Machine-learning estimates for possibly hypothetical materials (not first-principles results)

ML-DFT-r2SCAN run on Mg6BSbTe3O18 [R3], temperature: 300 finished: r2SCAN-BTE orientationally averaged lattice thermal conductivity at room temperature in the isotopically pure limit = 7.2 W/m·K
ML-DFT-r2SCAN run on CaZr4Nb2Ga [Aem2], (100) surface finished: surface energy σ = 1.22 J/m2
ML-DFT-r2SCAN run on orthorhombic Ba₃Al₂Ga₄C₆ [Pmm2, no. 25] finished: shear modulus = 58 GPa
ML-DFT-r2SCAN run on CaIr2O6 [P-31m] finished: effective mass of electrons = 4.0 mₑ
ML-DFT-r2SCAN run on Co3Ir [Amm2], Ir and Co on each other's sites, charge: 0 finished: antisite pair formation energy (nearby sites) = -0.04 eV
ML-r2SCAN+rVV10 with HSE06 band edges run on Cs(111) (Im3̄m) contact on BaMg₂P₂(0001) (P3̄m1), lattice match 2 (remark: this method failed a lab check) finished: n-type SBH = 0.00 eV
ML-DFT-r2SCAN run on amorphous SiO₂/HfO₂ with a mixed-oxide dipole layer (50% Sm, 50% Te) (remark: a learned potential made the glass; this method failed a lab check; the HfO2 is largely crystalline) finished: threshold voltage shift = -0.532 V
ML-DFT-HSE06 run on monoclinic LuMo(PO₄)₃ [P2₁/c, no. 14], substitutional cobalt on the molybdenum site (Co_Mo) (remark: further charges may be stable) finished: (+/0) CTL above the VBM = 0.27 eV
ML-DFT-HSE06 run on GaInAs2 [P-4m2], As vacancy (remark: further charges may be stable) finished: (+/0) CTL above the VBM = 0.71 eV
ML-r2SCAN+rVV10 run on Pmn21 Cu2CdSiS4(010) on I-42d AgPAs2(110) (remark: this method failed a lab check) finished: work of separation per unit area = 0.45 J/m2
ML-DFT-r2SCAN run on ZrSnTe4 [P2/m] (remark: without LO-TO splitting) finished: ω_max(Γ) = 196 cm-1
ML-r2SCAN+rVV10 run on Ag2BaSiSe4 [I-42m], (100) surface finished: surface energy σ = 0.44 J/m2
ML-r2SCAN+rVV10 run on triclinic C₁₉H₁₃ClN₂ [P1̄, no. 2] finished: effective hole mass = 7.6 mₑ
ML-r2SCAN+rVV10 run on bilayer CdBr2 (remark: this method failed a lab check) finished: separation energy per unit area = 0.185 J/m2
ML-DFT-r2SCAN run on tetragonal Ag₂MgGeS₄ [P4̄2m, no. 111] finished: effective mass of electrons = 0.228 mₑ
ML-HSE06+SOC run on InGaN (25% In)/AlGaN (68.75% Al) heterojunction on a (0001) GaN substrate (remark: this method failed a lab check) finished: conduction band step from the first layer to the second layer = 1.49 eV
ML-DFT-r2SCAN run on La6Y2Al3In4Cu [P1] finished: shear modulus = 26.7 GPa
ML-DFT-r2SCAN run on amorphous Fe₅₂Al₄₂B₆ (at.%) (remark: a learned potential made the glass) finished: density = 5.32 g/cm3
ML-r2SCAN+rVV10 run on Pt(111) (Fm3̄m) on an AlSb(111)A (F4̄3m) substrate, lattice match 3 (remark: this method failed a lab check) finished: work of separation per unit area = 3.16 J/m2
ML-r2SCANh run on monoclinic Ba₂TmSbO₆ [Cc, no. 9] (remark: without LO-TO splitting) finished: ω_max(Γ) = 780 cm-1
ML-DFT-r2SCAN run on Ac4FeAl3O12 [Pmc21] finished: r2SCAN-BTE orientationally averaged lattice thermal conductivity at room temperature in the isotopically pure limit = 4.4 W/m·K
ML-PBEsol+U run on monoclinic ordered Ba₀.₅Sr₀.₅F₂ [Cc, no. 9] (remark: without LO-TO splitting) finished: ω_max(Γ) = 335 cm-1
ML-DFT-r2SCAN run on amorphous (HfO₂)₀.₆₉₃(Nb₂O₅)₀.₁₇₆(Al₂O₃)₀.₁₃₁ (remark: a learned potential made the glass) finished: static relative permittivity = 18.0
ML-r2SCAN with HSE06 band edges run on layered perovskite strontium pyroniobate [Cmc2₁, no. 36], substitutional lanthanum on the strontium site (La_Sr), optimal growth conditions for forming the defect (remark: further charges may be stable) finished: defect formation energy with E_F halfway between the VBM and CBM = -1.68 eV
ML-DFT-r2SCAN run on amorphous (Nb₂O₅)₀.₃₅₁(HfO₂)₀.₆₄₉ (remark: a learned potential made the glass) finished: static relative permittivity = 20.3
ML-DFT-r2SCAN run on orthorhombic Sr₂Ti₃O₈ [Pmmn, no. 59], temperature: 300 finished: r2SCAN-BTE orientationally averaged lattice thermal conductivity at room temperature in the isotopically pure limit = 3.6 W/m·K
ML-HSE06+SOC run on InPSb (43.75% Sb)/AlGaAs (81.25% Al) heterojunction on a (001) GaAs substrate (remark: this method failed a lab check) finished: valence band step from the second layer to the first layer = 1.16 eV
ML-DFT-r2SCAN run on (110) tetragonal Na₄Mg₃Se₅ surface [P4mm, no. 99] finished: ionization potential = 4.86 eV
ML-DFT-r2SCAN run on Pd13Tl3 [Amm2] finished: plasma frequency ω_p = 3.58 eV
ML-DFT-r2SCAN run on tetragonal Ca₂Mg₄Al₆CuPt [I4mm, no. 107] finished: shear modulus = 33.5 GPa
ML-r2SCAN+rVV10 run on (123̄1) hexagonal Sr₂Mg₁₂Ag₇ surface [P6̄, no. 174] finished: E_vac − E_F = 3.54 eV
ML-DFT-r2SCAN run on HfC4N2F3 [P-1], at 300 K finished: lattice contribution to thermal conductivity in the isotopically pure limit = 2.56 W/m·K